Compound; Symmetry; Functional; Birefringence at a wavelength of 589 nm
FeSn2Se2F2; P21; ML-r2SCAN shifted to the HSE06 gap; 0.50
Tl2In3CuSbBr10; C2; ML-r2SCAN+rVV10 shifted to the HSE06 gap; 0.241
CuBaMn3O8; Cm; ML-r2SCAN+U shifted to the HSE06 gap; 0.202
Sb4Ir2O11; P-1; ML-r2SCAN shifted to the HSE06 gap; 0.52
C16H18Cl2N4; P-1; ML-r2SCAN+rVV10 shifted to the HSE06 gap; 0.47
NaBa3TcO6; C2/c; ML-r2SCAN shifted to the HSE06 gap; 0.34
Li2NiSe2; P-3m1; ML-r2SCAN+U shifted to the HSE06 gap; 0.33
K2Pt3S4; Fmmm; ML-r2SCAN+rVV10 shifted to the HSE06 gap; 0.196
Pb3SnS4; Pmm2; ML-r2SCAN+rVV10 shifted to the HSE06 gap; 0.46
LiBaSb; P63/mmc; ML-r2SCAN+rVV10 shifted to the HSE06 gap; 0.37
SrAuTeO6; C2; ML-r2SCAN shifted to the HSE06 gap; 0.69
CsKPbCl4; I4mm; ML-r2SCAN+rVV10 shifted to the HSE06 gap; 0.075